crystal	symmetry	case	functional	remark	result
SnSr4Te5	I4, No. 79	-	ML-r2SCAN+rVV10	-	hole mass 0.71 m_e
monolayer arsenene on Mg(10-10)	-	-	ML-r2SCAN+rVV10 with HSE06 band edges	this method failed a lab check	electron barrier 0.50 eV
Ga4Zn3PdPr2	P-4m2, No. 115	-	ML-DFT (r2SCAN)	-	plasma frequency 4.86 eV
CrPdAlTi	I-4m2, No. 119	-	ML-DFT (r2SCAN)	-	estimated band gap 0.00 eV
InRb2CsI4	P2/m, No. 10	-	ML-hybrid DFT (HSE06)	-	estimated band gap 3.67 eV
Sm3ZnO	Cmcm	-	ML-r2SCAN+rVV10	-	shear modulus 40.9 GPa
zircon-type ZrSiO4(100)/Pd(001) interface	-	-	ML-r2SCAN+rVV10 with HSE06 band edges	-	electron barrier 2.55 eV
Cs2TiTl2CoBi	F-43m	at 300 K	ML-DFT (r2SCAN)	-	isotopically pure lattice thermal conductivity 0.66 W/(m K)